ML-r2SCAN+rVV10 gives the SiB2S(110) surface [I-42d, tetragonal] a surface energy of 1.67 J/m2.